This document contains no calculations or measurements, only machine-learned estimates of what each named method would give. Some random noise has been added.

Density functional theory with ML-predicted r²SCAN puts the segregation energy (energy change on moving the dopant from inside the semiconductor to its most stable interface site) for H at an interstitial site at the junction of Mg (hcp) and Si(111) (remark: an idealized interface) at about -1.1 eV.
With ML-predicted r²SCAN, the dopant segregation energy (positive if the dopant prefers the semiconductor interior to every interface site) for a single S atom replacing Si at an interface site in the NbAu2/Si(111) stack (remark: an idealized interface) is about -1.5 eV.
Our ML-predicted r²SCAN estimate of the segregation energy (best interface site versus semiconductor bulk, negative values favour pile-up) for an interstitial vanadium atom at the BeAu/Si(111) interface (remark: an idealized interface) is about -2.1 eV.
If you need the bulk-to-interface transfer energy (dopant energy at the best interface site minus that in the semiconductor) for a substitutional S atom placed at the Hf3Si2-on-Si(111) interface (remark: an idealized interface), ML-predicted r²SCAN gives -2.3 eV.
Result for a substitutional Se atom sitting between the WSi2 (MoSi2 type) film and the Ge(110) surface (remark: an idealized interface), ML-predicted r²SCAN level, minimum segregation energy (interface minus semiconductor interior, at the most favourable site): -2.23 eV.
The entry for the Cu_i defect placed at the TiAl-on-SiGe(001) interface (remark: an idealized interface) records the ML-predicted r²SCAN segregation energy as -2.7 eV.
The ML-predicted r²SCAN number for the minimum segregation energy (interface minus semiconductor interior, at the most favourable site) of P on a host lattice site located at the Ge(110)/YSi boundary (remark: an idealized interface) is about -1.0 eV.
For reference, the ML-predicted r²SCAN segregation energy (final minus initial energy as the dopant leaves the semiconductor interior for the best interface site) for S occupying one Ge site at the Ge(001) face beneath a layer of YPb3 (remark: an idealized interface) is about -3.6 eV.
The table lists the ML-predicted r²SCAN interfacial segregation energy (energy at the preferred interface site, taking the semiconductor interior as zero) for interstitial Cr located at the Si(110)/Ru boundary (remark: an idealized interface) as about -2.5 eV.
The interfacial segregation energy (energy at the preferred interface site, taking the semiconductor interior as zero) that ML-predicted r²SCAN assigns to an interface between PdH and Si(111) containing an interstitial vanadium atom (remark: an idealized interface) is -2.5 eV.
According to ML-predicted r²SCAN, the interfacial dopant segregation energy for the PdIn (CsCl type)/Ge(001) interface with the N-on-Ge substitution (remark: an idealized interface) equals about -1.5 eV.
For an interstitial Fe atom at an interface site in the Sc/Ge(110) stack (remark: an idealized interface), the minimum segregation energy (interface minus semiconductor interior, at the most favourable site) at the ML-predicted r²SCAN level of theory is about -3.0 eV.
For a system consisting of Be occupying one Ge site where Ca5Ge3 meets Ge(001) (remark: an idealized interface), the ML-predicted r²SCAN minimum segregation energy (interface minus semiconductor interior, at the most favourable site) is about -1.26 eV.
Using ML-predicted r²SCAN, we find that the segregation energy (negative when the best interface site is more stable than a site inside the semiconductor) for F at an interstitial site at the interface of SiGe(001) with an overlayer of Hf5Ge3 (Mn5Si3 type) (remark: an idealized interface) is -1.4 eV.
